# Approximate values from a learned model for known or invented materials

ML-r2SCAN+U run on Ni₃K₂TeO₈ (space group P2₁/c) finished: B0 = 78 GPa
ML-r2SCAN+rVV10 run on Ba₆N₃P (001) (space group P2₁/c), from the bulk band edges finished: ionisation energy = 1.95 eV
ML-r2SCAN, quasi-harmonic to first order run on Ta₅Ge₃Pt (space group P6₃/mcm) finished: direction-averaged linear expansion coefficient αL(300 K) computed with the r2SCAN functional = 7.9 ×10⁻⁶ K⁻¹
ML-r2SCAN with HSE06 band edges run on CaPb3 on ZnSe(110) (remark: this method failed a lab check) finished: Schottky barrier to the conduction band = 0.63 eV